Estimates for ideal, clean interfaces

## ThRh3 (111) (Pm-3m) on PaN (111) (Fm-3m)
ML-predicted r2SCAN+rVV10 results
work of separation: 4.66 J/m²

## R-3m NaTmS2(10-14) on Pnma SrZnO2(001)
ML-predicted r2SCAN+rVV10 results
work of separation: 1.05 J/m²

## NbP (101) (I4_1md) on CuTe (001) (Pmmn)
ML-predicted r2SCAN+rVV10 results
work of separation: 0.8 J/m²

## WB2 (0001) (P6_3/mmc) on Pd7Se4 (110) (P2_12_12)
ML-predicted r2SCAN+rVV10 results
work of separation: 4.12 J/m²

## P4/mmm TiAl(001) on Pm-3m ScPd3(111)
ML-predicted r2SCAN+rVV10 results
work of separation: 4.07 J/m²

## Fddd TiSi2(111) on I-4 Ti3Ge(110)
ML-predicted r2SCAN+rVV10 results
work of separation: 3.18 J/m²

## La (001) deposited on rock salt-structured TiN (110)
ML-predicted r2SCAN+rVV10 results
remark: this method has passed no lab check, and failed one on pairs that react
work of separation: 2.78 J/m²

## Pm-3m SmRh(100) on Fm-3m KBr(100)
ML-predicted r2SCAN+rVV10 results
remark: this method failed a lab check: work of separation
work of separation: 0.53 J/m²

## P6/mmm ThNi2(10-11) on R-3c Ti2O3(11-20)
ML-predicted r2SCAN+rVV10 results
work of separation: 2.06 J/m²

## CuAlTe2 (001) (I-42d) on BaBiO3 (010) (C2/m)
ML-predicted r2SCAN+rVV10 results
work of separation: 0.89 J/m²

## Pt3Si (110) (C2/m) on Ta2C (0001) (P-3m1)
ML-predicted r2SCAN+rVV10 results
work of separation: 5.55 J/m²

## LaZn5 (10-10) (P6/mmm) on P (010) (Cmce)
ML-predicted r2SCAN+rVV10 results
remark: this method failed a lab check: work of separation
work of separation: 1.36 J/m²

## Fm-3m GeTe(110) on Fm-3m SrS(100)
ML-predicted r2SCAN+rVV10 results
work of separation: 0.39 J/m²

## I-42d CuInSe2(101) on I-42d ZnSnAs2(101)
ML-predicted r2SCAN+rVV10 results
work of separation: 0.82 J/m²

## Ni3P (110) (I-4) on ErSb (100) (Fm-3m)
ML-predicted r2SCAN+rVV10 results
work of separation: 1.87 J/m²

## VNi3 (001) (I4/mmm) on V (111) (Im-3m)
ML-predicted r2SCAN+rVV10 results
work of separation: 5.13 J/m²

## HfB2 (0001) (P6/mmm) on Ti2AlC (0001) (P6_3/mmc)
ML-predicted r2SCAN+rVV10 results
work of separation: 8.56 J/m²

## V (110) deposited on fluorite-structured CdF2 (110)
ML-predicted r2SCAN+rVV10 results
remark: this method failed a lab check: a work of adhesion's change between two substrates
work of separation: 2.8 J/m²

## Na (110) (Im-3m) on YSb (100) (Fm-3m)
ML-predicted r2SCAN+rVV10 results
work of separation: 0.65 J/m²

## Ni3Se2 (01-12) (R32) on Ba2ZnN2 (110) (I4/mmm)
ML-predicted r2SCAN+rVV10 results
remark: this method failed a lab check: work of separation
work of separation: 0.67 J/m²

## Pm-3n Nb3Pt(111) on P-62m CaAgAs(10-10)
ML-predicted r2SCAN+rVV10 results
remark: this method failed a lab check: work of separation
work of separation: 2.98 J/m²

## Ca2SnO4 (010) (Pbam) on NaTmS2 (10-14) (R-3m)
ML-predicted r2SCAN+rVV10 results
work of separation: 1.1 J/m²

## Pnnm CaBr2(110) on F-43m YNiBi(110)
ML-predicted r2SCAN+rVV10 results
work of separation: 0.65 J/m²

## Pt3Si (11-1) (C2/m) on CaPtF6 (11-20) (R-3)
ML-predicted r2SCAN+rVV10 results
remark: this method failed a lab check: work of separation
work of separation: 0.94 J/m²

## Ca (111) deposited on rhenium diboride-structured ReB2 (11−20)
ML-predicted r2SCAN+rVV10 results
remark: this method has passed no lab check, and failed one on pairs that react
work of separation: 2.98 J/m²

## Fm-3m HoTe(100) on C2/m Ni3Sn4(001)
ML-predicted r2SCAN+rVV10 results
work of separation: 1.46 J/m²

## P4/mmm BaNb4O6(100) on P6/mmm MgB2(10-10)
ML-predicted r2SCAN+rVV10 results
work of separation: 3.78 J/m²

## Cu3Sn (100) (Pmmn) on GeSe (100) (Pnma)
ML-predicted r2SCAN+rVV10 results
remark: this method failed a lab check: work of separation
work of separation: 0.69 J/m²

## ZrGe (001) (Pnma) on Pt3Ge2 (101) (Pnma)
ML-predicted r2SCAN+rVV10 results
work of separation: 2.24 J/m²

## MgB7 (011) (Imma) on PbSe (110) (Fm-3m)
ML-predicted r2SCAN+rVV10 results
work of separation: 1.4 J/m²

## Os (0001) deposited on rock salt-structured VN (001)
ML-predicted r2SCAN+rVV10 results
remark: this method has passed no lab check, and failed one on pairs that react
work of separation: 2.85 J/m²

## MoTe2 (001) (P2_1/m) on Cs2ZrCl6 (111) (Fm-3m)
ML-predicted r2SCAN+rVV10 results
remark: this method failed a lab check: work of separation
work of separation: 0.24 J/m²